Machine-learning estimates for real and hypothetical materials.

| Crystal | Symmetry | Method | Remark | Result |
|---|---|---|---|---|
| LaNi5/Si(110) metal-semiconductor junction, with interfacial Bi | - | ML-r2SCAN with HSE06 band edges | this method failed a lab check | barrier height ΦBn 0.44 eV |
| rubidium tetraiodozincate | I-42m | ML-r²SCAN | - | ion-clamped dielectric constant (r²SCAN) 3.26 |
| Rb3Mg2CdF9 | P-3m1 | ML-HSE06 | - | predicted bandgap energy 7.64 eV |
| calcium metaphosphate | Cc | ML-r²SCAN | - | predicted bandgap energy 6.45 eV |
| In24CrAs7Se24 | Cm | ML-r2SCAN+rVV10 | - | predicted bandgap energy 0.30 eV |
| Cs4Ca3Mg3Ti2O12 | Cc | ML-r²SCAN | - | conduction-band effective mass 1.89 m₀ |
| RuAl(110)/monolayer MoS2 | - | ML-r2SCAN+rVV10 | - | unrelaxed work of separation W_sep 1.64 J/m² |
| TmCu3I3Cl3 | P-31m | ML-r²SCAN | - | rigidity modulus 6.1 GPa |